# Values estimated by a neural network for materials that may not exist (not first-principles results)

MnVBO6 (Pbcn); ML-r²SCAN+U; vibrational free energy at 50 K 94.4 meV per atom